A fitted model's guesses for known or invented materials:

When Sc(0001) on Si3N4(0001) (β-silicon nitride structure) is calculated with ML-r²SCAN+rVV10 with HSE06 band edges, the Schottky barrier height for electrons is 3.2 eV.
We ran ML-r2SCAN on LiAsSeS(0 0 1) surface [Pm] and found that its surface energy γ is 0.2 J/m².
When the SrTi<sub>0.25</sub>Ge<sub>0.75</sub>O<sub>3</sub>/Sr<sub>0.5</sub>Pb<sub>0.5</sub>Zr<sub>0.25</sub>Sn<sub>0.75</sub>O<sub>3</sub> heterojunction, pseudomorphic on KNbO<sub>3</sub>(001) is calculated with an ML model of a dielectric-dependent hybrid+SOC (remark: this method failed a lab check), the CBO (Sr<sub>0.5</sub>Pb<sub>0.5</sub>Zr<sub>0.25</sub>Sn<sub>0.75</sub>O<sub>3</sub> − SrTi<sub>0.25</sub>Ge<sub>0.75</sub>O<sub>3</sub>) is 0.8 eV.
We ran ML-r2SCAN on the (0001) surface of PbBa2Sb2O7 [R32] and found that its E<sub>vac</sub> − E<sub>VBM</sub> is 4.4 eV.
We ran ML-r2SCAN on ZrRu<sub>2</sub> on a GaAs(110) substrate and found that its interfacial energy σ is 0.4 J/m².
When an Al<sub>0.5</sub>Dy<sub>0.5</sub>O<sub>0.91</sub>N<sub>0.39</sub>/GaN stack is calculated with ML-r²SCAN with hybrid band edges (remark: a learned potential made the glass; this method failed a lab check; 4f levels left out), the conduction band discontinuity (Al<sub>0.5</sub>Dy<sub>0.5</sub>O<sub>0.91</sub>N<sub>0.39</sub> relative to GaN) is 1.4 eV.
We ran ML-r²SCAN+rVV10 on 1L-SnSe/Sn(100) and found that its unrelaxed separation energy per unit area is 0.6 J/m².
We ran ML-r²SCAN+D3 on Ge<sub>45</sub>Sb<sub>23</sub>S<sub>26</sub>Se<sub>6</sub> glass (remark: a learned potential made the glass) and found that its formation energy is 0.0 eV per atom.
When Al<sub>37</sub>Se<sub>30</sub>Na<sub>33</sub> glass is calculated with ML-r²SCAN+rVV10 (remark: a learned potential made the glass), the elastic modulus (E) is 40 GPa.
We ran ML-HSE06+SOC on the InGaN (In fraction 0.1875)/InAlN (In fraction 0.125) heterojunction, pseudomorphic on GaN(0001) (remark: this method failed a lab check) and found that its VBO (In<sub>0.1875</sub>Ga<sub>0.8125</sub>N − In<sub>0.125</sub>Al<sub>0.875</sub>N) is 0.7 eV.
When W on Be's site in BeCdSn2As4 [I-4] (in the growth that favours it most) is calculated with ML-r²SCAN+rVV10 with HSE06 band edges (remark: further charges may be stable), the formation energy for E<sub>F</sub> in the middle of the band gap is 2.4 eV.
We ran ML-r²SCAN+rVV10 on an orthorhombic Sc<sub>2</sub>S<sub>3</sub>(001)/bixbyite Dy<sub>2</sub>O<sub>3</sub>(110) stack (remark: this method failed a lab check) and found that its work of separation is 1.5 J/m².